Estimates for ideal, clean interfaces

Compound  Functional  Remark  Interfacial work of separation [J m-2]
cubic La(100) deposited on cubic MgS(100)  ML-r²SCAN+rVV10  this method failed a lab check: work of separation  1.2
cubic LaH₂(110) deposited on orthorhombic LaInO₃(100)  ML-r²SCAN+rVV10  this method failed a lab check: work of separation  1.9
Fd-3m Bi2Ir2O7(110) on R-3m RbDyO2(10-14)  ML-r²SCAN+rVV10  this method failed a lab check: work of separation  1.5
rhombohedral Ti₈C₅(011̄2) deposited on cubic Ag(111)  ML-r²SCAN+rVV10  -  2.1
cubic MgAl₂O₄(100) deposited on cubic NaCl(100)  ML-r²SCAN+rVV10  -  0.8
cubic CuS₂(110) deposited on trigonal Sc₂C(0001)  ML-r²SCAN+rVV10  -  4.6
hexagonal RhTe(101̄0) deposited on orthorhombic Pd₂B(110)  ML-r²SCAN+rVV10  -  1.5
cubic ZrC(100) deposited on orthorhombic BaBr₂(100)  ML-r²SCAN+rVV10  this method failed a lab check: work of separation  0.4
cubic Nb₃Au(100) deposited on tetragonal HfO₂(001)  ML-r²SCAN+rVV10  this method failed a lab check: work of separation  2.3
cubic YPt₂(111) deposited on trigonal Ta₂N(112̄1̄)  ML-r²SCAN+rVV10  -  3.9
cubic TaN(100) deposited on monoclinic TaAs₂(201̄)  ML-r²SCAN+rVV10  -  2.1
monoclinic Ta₂Se₃(101̄) deposited on cubic PrH₂(111)  ML-r²SCAN+rVV10  -  1.2
cubic ZrB₁₂(110) deposited on W(100) [Pm3̄n]  ML-r²SCAN+rVV10  -  5.2
cubic SrO(100) deposited on monoclinic PbTi₃O₇(001)  ML-r²SCAN+rVV10  -  1.2
tetragonal AlInP₂(001) [zincblende (100)] deposited on cubic Co₃O₄(100)  ML-r²SCAN+rVV10  -  2.5
Pt₃Sn(111) coating on MoO₂(100) (tugarinovite structure)  ML-r²SCAN+rVV10  this method has passed no lab check, and failed one on pairs that react  1.7
tetragonal Mo₅Ge₃(110) deposited on cubic V₃Sb(110)  ML-r²SCAN+rVV10  -  5.3
orthorhombic SrSn(001) deposited on rhombohedral PtCoO₂(0001)  ML-r²SCAN+rVV10  -  3.4
cubic Ge(110) deposited on orthorhombic LaInO₃(100)  ML-r²SCAN+rVV10  -  1.4
cubic MgAg(110) deposited on rhombohedral BiFeO₃(112̄0)  ML-r²SCAN+rVV10  this method failed a lab check: work of separation  2.1
Ta(110) on C(001) (diamond structure)  ML-r²SCAN+rVV10  this method failed its lab check  4.5
P-6m2 MoC(10-11) on I41/amd Sn(110)  ML-r²SCAN+rVV10  -  2.4
I4/mmm In(101) on Pnma LaFeO3(110)  ML-r²SCAN+rVV10  this method failed a lab check: work of separation  1
cubic LaBi(100) deposited on tetragonal MoSi₂(001)  ML-r²SCAN+rVV10  -  1.7
cubic NiSi₂(111) deposited on hexagonal Ti(0001)  ML-r²SCAN+rVV10  -  3.9
F-43m InAs(110) on P2/c InNbO4(110)  ML-r²SCAN+rVV10  -  0.7
W(110) [Im3̄m] deposited on tetragonal KrF₂(101)  ML-r²SCAN+rVV10  this method failed a lab check: work of separation  5
tetragonal Mo₂N(001) deposited on cubic C(111)  ML-r²SCAN+rVV10  this method failed a lab check: work of separation  5.2
Ce(001) coating on Ti-ended Ti₂SnC(0001) (211 MAX structure)  ML-r²SCAN+rVV10  this method has passed no lab check, and failed one on pairs that react  2.8
Fm-3m HgF2(110) on R3m MoS2(0001)  ML-r²SCAN+rVV10  -  0.4
cubic ScNi₂(111) deposited on cubic Pd₃Sn(111)  ML-r²SCAN+rVV10  -  3.5
hexagonal WN(101̄0) deposited on tetragonal Pd₄S(110)  ML-r²SCAN+rVV10  -  2